Predictions of a model fitted to DFT

Calculations on the Co1 Cu2 Ir2 La3 Sr2 (01-12) surface (P-3m1, No. 164) with ML-PBEsol yield a vacuum work function of 2.75 eV.

Calculations on the Al1 O5 Sc1 Si1 (100) surface (Pnnm, No. 58) (from the bulk band edges) with ML-r²SCAN yield an IP of 7.62 eV.

Calculations on MnRu6P6 (P6/mmm) with ML-r²SCAN (remark: without LO-TO splitting) yield an ω_max(Γ) of 438 cm⁻¹.

Calculations on a Pm-3m Na3OCl(110)/I-42d AgGaS2(110) stack with ML-r²SCAN+rVV10 (remark: this method failed a lab check) yield a work per unit area to separate the interface into two free surfaces of 0.79 J/m².

With ML-r²SCAN, we obtain for a-SiO2/(Ag,Zr)Ox/a-HfO2 (Ag:Zr = 50:50 in the interlayer) (remark: a learned potential made the glass; this method failed a lab check; the HfO2 is largely crystalline) a ΔVth of -0.677 V.

Calculations on amorphous Al94La6 oxynitride with 50% N with ML-r²SCAN (remark: a learned potential made the glass) yield an εs of 10.8.

Calculations on Cs3 Cu1 Ni2 Pa3 S9 (P3m1, No. 156) with ML-r²SCAN+rVV10 yield a B0 of 49.5 GPa.

Calculations on Pt1 Sc2 (I4/mcm, No. 140) with ML-r²SCAN+rVV10 yield a B0 of 105 GPa.